Approximate values from a learned model for possibly hypothetical materials (not simulated directly).

MgO in P63/mmc, interstitial Br; an ML model of the study of a defect (r2SCAN, against HSE06's band edges) (remark: further charges may be stable); defect formation energy E_f (EF at midgap, most favorable chemical potentials) 8.0 eV